Right, the ML-estimated room-temperature thermal conductivity of Sr2PBr2 is 1.26 W/(m K).